Machine-learning estimates for real and hypothetical materials

When titanium nitride (100) [Fm3̄m] on beryllium diphosphide (110) [C2/c] is calculated with ML-r2SCAN+rVV10 with HSE06 band edges (remark: this method failed a lab check), the electron Schottky barrier is 0.76 eV.
When Ti₈C₅(011̄2) [R3̄m] on CaNb₂O₄(010) [Pbcm] is calculated with ML-r2SCAN+rVV10 with HSE06 band edges (remark: this method failed a lab check), the electron Schottky barrier is 1.98 eV.
We ran ML-r2SCAN+rVV10 on 1L bismuth oxybromide supported on zirconium ditelluride and found that its unrelaxed W_sep is 0.21 J m⁻².
When Co3TcO8 [C2] is calculated with ML-r2SCAN, the predicted E_gap is 0.33 eV.
We ran ML-r2SCAN+rVV10 on the (011) surface of K3Rb3Ti2S6O [P1] and found that its surface energy per unit area is 0.31 J m⁻².
We ran ML-HSE06 on amorphous Dy51Si26Al23 oxynitride with 20% N (remark: a learned potential made the glass) and found that its predicted band gap including tail states is 4.26 eV.
When orthorhombic SrLa₂Ge₂Si [Cmcm, orthorhombic] is calculated with ML-PBEsol, the formation energy is -0.76 eV/atom.
When a-SiCaYON (27.3 at.% Si, 6.4 at.% Ca, 4.2 at.% Y, 51.5 at.% O and 10.6 at.% N) is calculated with ML-r2SCAN+rVV10 (remark: a learned potential made the glass), the modulus of elasticity in tension is 91 GPa.
We ran ML-r2SCAN on amorphous Co29Ni54Al17 (remark: a learned potential made the glass; the modulus is about 15% above a fully relaxed glass's) and found that its modulus of elasticity in tension is 135 GPa.
We ran ML-r2SCAN on trigonal ZrAl₅Co₃Rh₃ [P3m1, trigonal] and found that its predicted E_gap is 0.00 eV.
We ran ML-r2SCAN on the (20-1) surface of Hf3NbO [Cm] and found that its surface energy per unit area is 1.98 J m⁻².
We ran ML-r2SCAN+rVV10 on P63/mmc Ti3AlC2(0001) on Fd-3m C(100) (remark: this method failed a lab check) and found that its interfacial work of separation is 5.89 J m⁻².
We ran ML-r2SCAN+rVV10 on the lead titanate (100) [P4mm]/sodium sulfide (111) [Fm3̄m] interface (remark: this method failed a lab check) and found that its interfacial work of separation is 0.94 J m⁻².
We ran ML-r2SCAN on monoclinic ZnCuB₃Rh₃ [Cc, monoclinic] and found that its ωp is 3.08 eV.
We ran ML-r2SCAN with HSE06 band edges on the nickel disilicide/6H-SiC(0001) interface (remark: this method failed a lab check) and found that its electron Schottky barrier is 0.82 eV.
We ran ML-r2SCAN+rVV10 on a-Te-Sb-As (17 at.% Sb and 16 at.% As, balance Te) (remark: a learned potential made the glass) and found that its mass per unit volume is 5.71 g/cm3.